Estimates, from a fitted model

# ML-estimated band gap [electronvolts]; ML-estimated volume per atom [Å³ per atom]; ML-estimated modulus of rigidity [gigapascals]
InN0.9P0.1 0.82 16.24 56
SnS0.6Se1.4 1.39 25.0 19.9
HoP2Se8Bi (space group I41/amd) 1.26 26.7 15.0
BaGd2Ti3O10 3.39 12.64 79
Ir0.4Ti0.6O2 0.89 10.54 97
NiO0.97F0.03 3.86 9.15 89
Sb0.2461Zn0.986Te0.755As0.013 1.58 27.9 24.7
ReOBr2 (space group C2/m) 1.16 22.5 17.8
Ni0.69Fe0.31O 2.87 9.53 74
K5Pr4Sb9S26 1.73 25.8 16.1
LaSiAs2.75Sn0.25 0.77 24.0 33.3
Eu2O7Si2Te 2.58 14.30 45.8
Rb2Sn(PSe3)2 2.01 30.4 8.6
Pr(NaO)3 4.21 15.04 36.8
Cs3Bi0.79Sb1.21Br9 2.39 38.4 7.4
Fe0.5Ga1.5HgSe4 (space group I-4) 1.56 25.1 19.7
GaSb0.1As0.9 1.13 23.2 44.5
Ca2CuSeO6 2.77 12.76 39.0
Na3Eu3As3Os2Se16 0.86 24.7 17.3
Cu7(SnS3)5 1.01 19.66 26.1
Zr0.9Si0.1F4 8.35 12.86 33.9
NaSmCoSe3 1.13 24.1 17.4
Nd0.05Gd0.95NiB5O10 (space group P21/c) 5.03 8.87 96
Se8O 1.94 26.5 9.1
Ag2In2SnTe6 0.73 32.1 13.9
Ag2CdSnSe4 1.05 27.4 13.1
ZnBr0.1Bi1.9O6 1.79 12.93 53
AlSiSe3 2.62 23.2 20.0
K2La2As2S9 2.62 26.3 12.9
SrMg2As2 1.69 25.0 38.0
AgInSiS4 2.89 22.7 17.9
Na2In2SnS6 2.65 25.5 11.4